Approximate values from a learned model for possibly hypothetical materials (not calculations):

We ran ML-r2SCAN+rVV10 on a neutral In vacancy in InBiSe (P-3m1) (In-rich) and found that its ΔEf is 1.33 eV.

We ran ML-r²SCAN on the point defect Va_Rh⁰ in Al₅RhNd (P4/mmm, tetragonal) (in the rhodium-rich limit) and found that its ΔEf is 4.06 eV.